Formula & Symmetry & Theory & Remark & Result \\
\hline
rhombohedral perovskite PrAlO$_{3}$(01-12)/tetragonal Cu$_{2}$CdSnS$_{4}$(001) interface, fit 2 & - & ML-r2SCAN+rVV10 & - & interfacial dipole shift -1.7 eV \\
rhombohedral Rb$_{3}$B$_{6}$O$_{10}$Cl & R3m, rhombohedral & ML-r2SCAN shifted to the HSE06 gap & - & refractive index along the c axis at 589 nm 1.6 \\
orthorhombic ScNiRuMg & Pmmm, orthorhombic & ML-r2SCAN meta-GGA & - & width of the photon-energy range with hyperbolic dispersion 0.00 eV \\
tetragonal La$_{2}$FeAu$_{3}$Ge$_{4}$ & P-4m2, tetragonal & ML-r2SCAN meta-GGA & - & ε$_{1}$ at 633 nm 1 \\
ScPt/AlN(000-1) metal-semiconductor junction & - & ML-r2SCAN with HSE06 band edges & this method failed a lab check & E$_{F}$ − E$_{v}$ at the interface 3.4 eV \\
hexagonal SrAlCl$_{2}$F$_{3}$ & P6$_{3}$mc, hexagonal & ML-r2SCAN meta-GGA & - & minimum lattice thermal conductivity 0.82 W/mK \\
Si9H6S2 & P-1 & ML-r2SCAN + spin-orbit coupling & - & linear spin-splitting coefficient for holes 0.000 eV Å \\
cubic V$_{2}$TiPt & Fm-3m, cubic & ML-r2SCAN meta-GGA & - & imaginary dielectric function ε$_{2}$ (interband only) at 1.5 eV 45 \\